Estimates for ideal, clean interfaces

P63/mmc Ti(10-10) on I4/mcm Mo5Si3(100) was studied in surrogate r2SCAN+rVV10, where its ideal work of separation equals 4.72 J m-2.

Within surrogate r2SCAN+rVV10, monoclinic PbTi3O7(100) with a tetragonal Ga2AsP(100) [zincblende (110)] overlayer is found to have an ideal work of separation of 0.93 J m-2.

Within surrogate r2SCAN+rVV10, cubic FeCo(110) with a hexagonal CrSb(10-10) overlayer is found to have an ideal work of separation of 3.34 J m-2.

P-3m1 Co2AlSi2(11-20) on P63/mmc Os(10-10) was studied in surrogate r2SCAN+rVV10, where its ideal work of separation equals 4.57 J m-2.

Within surrogate r2SCAN+rVV10, tetragonal SrAu2O4(100) with an orthorhombic Nb2C(100) overlayer (remark: this method failed a lab check: work of separation) is found to have an ideal work of separation of 5.14 J m-2.

Within surrogate r2SCAN+rVV10, cubic BaO(100) with an oP10-CrB4(100) overlayer (remark: this method failed a lab check: work of separation) is found to have an ideal work of separation of 2.14 J m-2.

Within surrogate r2SCAN+rVV10, Pm-3m ScPt(110) on Pmmn Cu3Al(100) is found to have an ideal work of separation of 2.87 J m-2.

orthorhombic RbO(011) with an orthorhombic SnS(100) overlayer was studied in surrogate r2SCAN+rVV10, where its ideal work of separation equals 0.35 J m-2.

Within surrogate r2SCAN+rVV10, bcc W(110) with a hexagonal VB2(10-12) overlayer is found to have an ideal work of separation of 5.02 J m-2.

rhombohedral MoS2(0001) with a hcp Os(10-11) overlayer was studied in surrogate r2SCAN+rVV10 (remark: this method failed a lab check: work of separation), where its ideal work of separation equals 1.41 J m-2.

Within surrogate r2SCAN+rVV10, hexagonal Zn(0001) with a tetragonal V5Si3(101) overlayer is found to have an ideal work of separation of 2.8 J m-2.

Within surrogate r2SCAN+rVV10, Im-3m Ta(110) on Immm RbO(001) (remark: this method failed a lab check: work of separation) is found to have an ideal work of separation of 0.38 J m-2.

B2 HoRh(110) with a hexagonal MnSb(10-10) overlayer was studied in surrogate r2SCAN+rVV10, where its ideal work of separation equals 2.11 J m-2.

Within surrogate r2SCAN+rVV10, rock-salt LaBi(100) with a hexagonal TaB2(10-11) overlayer is found to have an ideal work of separation of 1.52 J m-2.

Within surrogate r2SCAN+rVV10, cubic ScAl3(111) with a γ′-Cu3Al(100) overlayer is found to have an ideal work of separation of 2.71 J m-2.

Within surrogate r2SCAN+rVV10, cubic LaPt2(110) with a rock-salt InTe(110) overlayer is found to have an ideal work of separation of 1.98 J m-2.

P4/mmm MnPt(001) on I4/mmm In(110) was studied in surrogate r2SCAN+rVV10, where its ideal work of separation equals 2.62 J m-2.

Within surrogate r2SCAN+rVV10, cubic YPt3(110) with a hexagonal Co(10-10) overlayer is found to have an ideal work of separation of 4.19 J m-2.

Within surrogate r2SCAN+rVV10, cubic LaP(100) with a cubic PbTe(100) overlayer is found to have an ideal work of separation of 0.67 J m-2.

tetragonal Ag2BaGeS4(001) with a tetragonal W5Si3(100) overlayer was studied in surrogate r2SCAN+rVV10 (remark: this method failed a lab check: work of separation), where its ideal work of separation equals 1.44 J m-2.

hexagonal Cd(10-10) with a cubic ScAl3(100) overlayer was studied in surrogate r2SCAN+rVV10, where its ideal work of separation equals 1.61 J m-2.

Im-3m Cr(100) on I41md TaP(001) was studied in surrogate r2SCAN+rVV10, where its ideal work of separation equals 3.81 J m-2.

Within surrogate r2SCAN+rVV10, cubic YPt3(100) with a hexagonal Zr3Al3C5(0001) overlayer is found to have an ideal work of separation of 4.37 J m-2.

Within surrogate r2SCAN+rVV10, tetragonal CuBSe2(101) with an orthorhombic TlF3(010) overlayer is found to have an ideal work of separation of 1.06 J m-2.

CuAu(101) deposited on Na2O(111) was studied in surrogate r2SCAN+rVV10 (remark: this method failed a lab check: a work of adhesion's change between two substrates), where its ideal work of separation equals 0.64 J m-2.

rosiaite-type PbSb2O6(11-20) with an orthorhombic YAlO3(110) overlayer was studied in surrogate r2SCAN+rVV10, where its ideal work of separation equals 2.58 J m-2.

CsCl-type NdCd(100) with a cubic Ni3Ge(110) overlayer was studied in surrogate r2SCAN+rVV10, where its ideal work of separation equals 3.91 J m-2.

Within surrogate r2SCAN+rVV10, cubic V3Si(100) with a hexagonal Ti(0001) overlayer is found to have an ideal work of separation of 4.53 J m-2.

I4/mmm MoSi2(101) on I4/mmm Ca4Sb2O(001) was studied in surrogate r2SCAN+rVV10 (remark: this method failed a lab check: work of separation), where its ideal work of separation equals 1.13 J m-2.

Within surrogate r2SCAN+rVV10, In(101) on Mo2N(001) (anti-anatase structure) (remark: this method has passed no lab check, and failed one on pairs that react) is found to have an ideal work of separation of 2.07 J m-2.

Within surrogate r2SCAN+rVV10, tetragonal HfSiS(001) with a cubic ZrN(100) overlayer is found to have an ideal work of separation of 1.28 J m-2.

Within surrogate r2SCAN+rVV10, cubic PrB6(111) with a cubic YbHg(110) overlayer is found to have an ideal work of separation of 1.79 J m-2.